Neural-network predictions for known or invented materials (not calculations).

Compound, Symmetry, Functional, ΔHf [eV atom⁻¹]
MnGaFe2Ge2, Cmc21, ML-DFT-r2SCAN, 0.0